Properties predicted by machine learning for possibly hypothetical materials (not simulated directly)

Calculations on ML WSe2/IrTe2 with ML-r²SCAN+rVV10 yield an ideal work of separation (unrelaxed) of 0.32 J m-2.